Cu(001) on MgF2(110) (rutile structure)
functional: ML-r2SCAN+rVV10 with HSE06 band edges
n-SBH: 2.80 eV

K(110) coating on Ta2O5(100)
functional: ML-r2SCAN+rVV10 with HSE06 band edges
n-SBH: 0.21 eV

V(110) on BeO(10−10) (wurtzite structure)
functional: ML-r2SCAN+rVV10 with HSE06 band edges
n-SBH: 4.79 eV

Al(001) coating on YF3(010)
functional: ML-r2SCAN+rVV10 with HSE06 band edges
n-SBH: 3.25 eV

CoAl(110) coating on SrO-ended SrTiO3(001)
functional: ML-r2SCAN+rVV10 with HSE06 band edges
n-SBH: 0.89 eV

Pb(111) on Sb2O3(100) (valentinite structure)
functional: ML-r2SCAN+rVV10 with HSE06 band edges
n-SBH: 1.09 eV

Ag(001) coating on LiTaO3(10−10)
functional: ML-r2SCAN+rVV10 with HSE06 band edges
n-SBH: 1.36 eV

Re(0001) coating on ZnO(11−20)
functional: ML-r2SCAN+rVV10 with HSE06 band edges
n-SBH: -0.01 eV

Pt(111) on Zr-ended CaZrO3(010) (orthorhombic perovskite structure)
functional: ML-r2SCAN+rVV10 with HSE06 band edges
n-SBH: 3.05 eV

Na(110) on NaCl(001) (rock salt structure)
functional: ML-r2SCAN+rVV10 with HSE06 band edges
n-SBH: 1.28 eV

W(110) coating on KCl(110)
functional: ML-r2SCAN+rVV10 with HSE06 band edges
n-SBH: 2.09 eV

CuPd(110) on SnO2-ended BaSnO3(001) (cubic perovskite structure)
functional: ML-r2SCAN+rVV10 with HSE06 band edges
n-SBH: 0.35 eV

Au(111) coating on TeO2(100)
functional: ML-r2SCAN+rVV10 with HSE06 band edges
n-SBH: 2.22 eV

NiAl(110) on SiO2(100) (rutile structure)
functional: ML-r2SCAN+rVV10 with HSE06 band edges
n-SBH: 2.63 eV

AgMg(110) coating on LaPO4(001)
functional: ML-r2SCAN+rVV10 with HSE06 band edges
n-SBH: 2.26 eV

Cu3Au(111) coating on MgO(001)
functional: ML-r2SCAN+rVV10 with HSE06 band edges
n-SBH: 3.89 eV